Estimates, from a fitted model

# ML-estimated effective electron mass [m0]; ML-estimated Debye temperature [kelvins]; ML-estimated energy gap [eV]; ML-estimated Knoop hardness [GPa]
InHSeO5: 0.425, 320, 4.18, 3.1
Zn0.98Cd0.02Se: 0.142, 270, 2.63, 1.3
Cd1.45In1.1Sn0.414Ge0.036O4: 0.198, 360, 2.92, 6.7
ClErS: 0.80, 220, 3.85, 2.3
HgIn2Te3.6P0.4: 0.127, 140, 0.82, 1.3
Al4Sn3Pd2Cl28: 4.91, 160, 2.56, 1.2
NaTe: 0.362, 170, 1.14, 0.62
BiSeCl: 0.382, 150, 1.52, 0.79
Tm6Zn3Cr4Te12S6: 0.87, 200, 0.59, 2.5
Mg0.95Cd0.05Se: 0.312, 340, 4.16, 1.6
Cd7Bi6Te3Se13: 0.169, 180, 0.77, 0.8
InGaNi2O5: 0.290, 480, 2.83, 8
InFeNiO4: 2.49, 480, 2.08, 8
AgAuO2 (C2/m, no. 12): 0.82, 190, 1.48, 2.6
Cd1.058Ca0.092In1.7Sn0.15O4 (Fd-3m, no. 227): 0.229, 360, 3.15, 6.8
Cd0.4Be0.6In2S4: 0.212, 270, 2.43, 3.2